Rough figures, taken from calculations and perturbed at random

When Mo interstitial migration in monoclinic HfO2 (q = +2, unpaired electrons: 2) is calculated with approximate HSE06, the E_mig along [1 0 1] is 2.68 eV.